Estimated by a model fitted to DFT

compound	theory	remark	work of separation [J/m²]
P63/mmc Ru(0001) on C2/m NbAs2(20-1)	ML-predicted r2SCAN+rVV10	-	3.6
P42/nmc ZrO2(101) on Pnnm OsAs2(010)	ML-predicted r2SCAN+rVV10	-	0.7
hexagonal Ho(0001)/tetragonal V3B2(100)	ML-predicted r2SCAN+rVV10	-	3.9
P4/mmm TaRu(101) on F-43m InSb(111)A	ML-predicted r2SCAN+rVV10	this method failed a lab check: work of separation	2.2
monoclinic ZrSe3(001)/rhombohedral Bi2Te3(0001)	ML-predicted r2SCAN+rVV10	-	0.3
rhombohedral KPrS2(10-14)/cubic GeTe(110)	ML-predicted r2SCAN+rVV10	-	0.5
Pm-3m ZrIr3(100) on C2/m Ni3Sn4(100)	ML-predicted r2SCAN+rVV10	-	4
P6/mmm YSi2(10-10) on C2/m Ni3Sn4(001)	ML-predicted r2SCAN+rVV10	-	2.1
tetragonal Nb4O5(100)/hexagonal C(0001)	ML-predicted r2SCAN+rVV10	-	0.6
P63/mmc Mg(0001) on R-3m KPrS2(0001)	ML-predicted r2SCAN+rVV10	this method failed a lab check: work of separation	0.2
tetragonal Mo5Ge3(101)/tetragonal TiAl3(101)	ML-predicted r2SCAN+rVV10	-	4
cubic TiRu(100)/orthorhombic Nb2C(100)	ML-predicted r2SCAN+rVV10	-	4.7
Fd-3m Ge(110) on Fd-3m CoCr2O4(110)	ML-predicted r2SCAN+rVV10	-	1.6
tetragonal Pt2Si(100)/rhombohedral Bi(0001)	ML-predicted r2SCAN+rVV10	-	1.2
trigonal V6C5(0001)/cubic ZnTe(111)A	ML-predicted r2SCAN+rVV10	this method failed a lab check: work of separation	1.5
Pm-3m CoAl(110) on R-3c AlF3(10-14)	ML-predicted r2SCAN+rVV10	this method failed a lab check: work of separation	0.6
Pnma YScO3(001) on Pnma SrZrO3(001)	ML-predicted r2SCAN+rVV10	-	3.3
orthorhombic RuB2(100)/cubic InP(111)A	ML-predicted r2SCAN+rVV10	this method failed a lab check: work of separation	1.8
cubic PdCu3(100)/cubic ZnGa2O4(100)	ML-predicted r2SCAN+rVV10	this method failed a lab check: work of separation	1.9
cubic V3Sn(110)/α-W(110)	ML-predicted r2SCAN+rVV10	-	6.2
Pm-3m LuMg(110) on Pnma Sr2Si(010)	ML-predicted r2SCAN+rVV10	this method failed a lab check: work of separation	1.5
Im-3m Ir3Ge7(110) on P63/mmc Re(10-10)	ML-predicted r2SCAN+rVV10	-	3.7
orthorhombic Ni2Si(001)/NaCl-type PaN(100)	ML-predicted r2SCAN+rVV10	-	3
monoclinic CuAl(10-1)/hexagonal Hf(0001)	ML-predicted r2SCAN+rVV10	-	3.4
Pm-3m NbRh3(110) on Pm-3m BaSnO3(100)	ML-predicted r2SCAN+rVV10	this method failed a lab check: work of separation	2.5
cubic Si(100)/trigonal BaMg2P2(0001)	ML-predicted r2SCAN+rVV10	-	1.3
hexagonal close-packed Os(0001)/α-Co2Si(100)	ML-predicted r2SCAN+rVV10	-	5.1
D88 Ti5Si3(0001)/ε-GaSe(0001)	ML-predicted r2SCAN+rVV10	this method failed a lab check: work of separation	1.2
Fm-3m Ca(111) on P213 RuSi(100)	ML-predicted r2SCAN+rVV10	this method failed a lab check: work of separation	2.7
face-centered cubic Rh(111)/rhombohedral Ti8C5(01-15)	ML-predicted r2SCAN+rVV10	-	4.6
hexagonal Ti(10-10)/triclinic In4Sn3O12(001)	ML-predicted r2SCAN+rVV10	this method failed a lab check: work of separation	4.8
body-centered cubic Li(110)/tetragonal Ca4As2O(101)	ML-predicted r2SCAN+rVV10	this method failed a lab check: work of separation	0.9